Machine-learning estimates, not calculations

Within ML-predicted r2SCAN+rVV10, a CdTe(100) (F-43m)/CdF2(111) (Fm-3m) junction is found to have an ideal work of separation of 0.4 J/m^2. a Ti2AlN(0001) (P6_3/mmc)/Sr3BiN(100) (Pm-3m) junction was studied in ML-predicted r2SCAN+rVV10 (remark: this method failed a lab check: work of separation), where its ideal work of separation equals 2 J/m^2. Within ML-predicted r2SCAN+rVV10, a ScSi(010) (Cmcm)/ZrSi2(021) (Cmcm) junction is found to have an ideal work of separation of 2.1 J/m^2. an Al(110) (Fm-3m)/HfSi2(021) (Cmcm) junction was studied in ML-predicted r2SCAN+rVV10, where its ideal work of separation equals 2 J/m^2. Within ML-predicted r2SCAN+rVV10, a LaAlO3(0001) (R-3c)/K2Se(111) (Fm-3m) junction is found to have an ideal work of separation of 0.8 J/m^2. Within ML-predicted r2SCAN+rVV10, P63mc CdSe(10-10) on R-3m Ge4As2Te7(0001) is found to have an ideal work of separation of 0.4 J/m^2. a Pd(110) (Fm-3m)/TlInS2(0001) (P6_3/mmc) junction was studied in ML-predicted r2SCAN+rVV10 (remark: this method failed a lab check: work of separation), where its ideal work of separation equals 1.4 J/m^2. Within ML-predicted r2SCAN+rVV10, an InGaO3(0001) (P6_3/mmc)/BP(111)B (F-43m) junction is found to have an ideal work of separation of 1.8 J/m^2.